{"compound": "Ti₂Pt₂GaBi", "space_group": "I-42d", "system": "Pt and Bi on each other's sites, charge: 0", "method": "ML-DFT (r2SCAN)", "energy to exchange two nearby atoms [eV]": 3.50}